Surrogate-model predictions

compound, method, remark, work of separation [J/m2]
AuSn(10-10) (P63/mmc)/InPO4(010) (Cmcm) interface, estimated r²SCAN+rVV10, this method failed a lab check: work of separation, 0.85
Zr3AlN(001) (Cmcm)/BaMoO3(100) (Pm-3m) interface, estimated r²SCAN+rVV10, -, 3.27